Properties predicted by machine learning for materials that may not exist

With ML-DFT-LDA, we obtain for orthorhombic Hf2ZrIrN (space group Cmcm) a heat of formation of -1.32 eV per atom.